Machine-learning estimates, not calculations

ML-HSE predicts that the complex formed by an interstitial K atom and an In dopant on a Hf site in monoclinic hafnium oxide (space group P2_1/c) has an E_bind for In_{Hf}[-] + K_{i}[+] ⇌ (In_{Hf}-K_{i})[0] (isolated defects minus complex) of 0.54 eV.